Surrogate-model predictions

When the β-Ta2N(0001)/cementite-type Cr3C(010) interface is calculated with ML-estimated r²SCAN+rVV10, the W_sep is 6.47 J/m2.
We ran ML-estimated r²SCAN+rVV10 on the fcc Al(110)/rhombohedral PdCoO2(0001) interface and found that its W_sep is 4.94 J/m2.
We ran ML-estimated r²SCAN+rVV10 on the tetragonal CuMnAs(001)/orthorhombic GeSe(001) interface (remark: this method failed a lab check: work of separation) and found that its W_sep is 1.55 J/m2.
When the α-Pa(101)/monoclinic ScNbO4(110) interface is calculated with ML-estimated r²SCAN+rVV10 (remark: this method failed a lab check: work of separation), the W_sep is 2.69 J/m2.